All results below come from a machine-learned surrogate that estimates what the named method would give; none is a calculation or measurement. Some random noise has been added.

Our ML-r2SCAN estimate of the relaxed interfacial work of separation for Tl(0001)/TaC(001) (rock salt structure) with F at an areal density of 3.0 nm^-2 between film and substrate (remark: not checked against measurements) is 0.3 J/m².
If ML-r2SCAN is used for a single Na interstitial at the interface of Sc on SiGe(001) (remark: an idealized interface), the resulting bulk-to-interface transfer energy (dopant energy at the best interface site minus that in the semiconductor) is -1.3 eV.
The value we adopt for the ML-HSE06 pair binding strength (energy by which the neutral pair lies below its separate neutral constituents) of the nearest-neighbour configuration of the Ti_Ca substitutional defect and the F_i defect in CaF2 is 7.6 eV.
Here the pairwise binding energy for the nearest-neighbour pair of the Pt_i defect and Be on the Ge sublattice in Ge (Fd-3m) (remark: all defects neutral) is given by ML-HSE06 as 1.66 eV.
The pair binding energy (neutral charge states, negative if unbound) obtained with ML-HSE06 for SiGe, ordered as zinc blende (the real alloy is random) with substitutional H on the Ge site sitting right next to an extra vanadium atom between lattice sites is 3.05 eV.
Result for the Cl_i defect and the Ag-on-Zn substitution on neighbouring sites in ZnS (F-43m), ML-HSE06 level, pair stabilization energy (energy saved by combining two neutral defects into a neutral complex): 1.51 eV.
Within ML-r2SCAN+rVV10, the relaxed work of separation (impurity left on the energetically preferred surface) for the Au(111)/SrO(001) (rock salt structure) junction incorporating Al at 0.28 monolayer coverage (remark: this method failed a lab check: a work of adhesion's change between two substrates) comes to 1.5 J/m2.
Density functional theory with ML-HSE06 puts the binding energy (drop in energy from two distant neutral defects to one neutral pair) for an extra Sc atom between lattice sites as a nearest neighbour of the In monovacancy in In0.5Ga0.5As, with In and Ga in alternate (001) planes (the real alloy is mostly random) at 3.55 eV.
For the nearest-neighbour pair of substitutional La on the Si site and a single Cl interstitial in 3C-SiC (remark: all defects neutral), the pairwise binding energy expected from ML-HSE06 is 1.9 eV.
Question: For Ta occupying one In site and a single Sb atom replacing O on neighbouring sites in InGaZnO4 (remark: all defects neutral), what is the pair binding energy in ML-HSE06? Answer: 0.42 eV.
For an interstitial Au atom and one Au atom in an interstitial position side by side in HfSiO4 (remark: all defects neutral), the ML-HSE06 pairwise binding energy is about 0.7 eV.
ML-HSE06 binding energy (drop in energy from two distant neutral defects to one neutral pair) for wurtzite BeO containing interstitial N and N at a site normally held by O as nearest neighbours: 4.0 eV.
The short answer is that the ML-HSE06 association energy (energy released on pairing, with all species neutral) for an interstitial C atom paired with a single Hf interstitial at nearest-neighbour distance in diamond is about 4.88 eV.
The ML-r2SCAN value of the best-site segregation energy (interface minus semiconductor interior) for amorphous Sc0.9Al0.1O1.5 on Si(001) with substitutional C at the interface (remark: an idealized interface; a learned potential made the glass) is -1.5 eV.
Here the segregation energy per atom (most stable interface position minus a position inside the semiconductor) for Ga substituting for Si at the plane of contact between ScNi2Ga and Si(110) (remark: an idealized interface) is given by ML-r2SCAN as -1.0 eV.
Within the ML-HSE06 approximation, the pair stabilization energy (energy saved by combining two neutral defects into a neutral complex) for H substituting for O and the Bi_O substitutional defect side by side in GeO2 (P3121) takes the value about 0.6 eV.
